Learned estimates of DFT results for real and hypothetical materials.

| Compound | Space group | Method | Bulk elastic modulus [GPa] |
|---|---|---|---|
| Ir6ZnAl5 | Cmmm | ML-DFT (r2SCAN) | 251 |
| calcium orthosilicate | Pmma | ML-DFT (r2SCAN) | 104 |
| LaSc4Rh5 | P4/n | ML-DFT (r2SCAN) | 127 |
| TaZrGaSb | Pmmm | ML-DFT (r2SCAN) | 133 |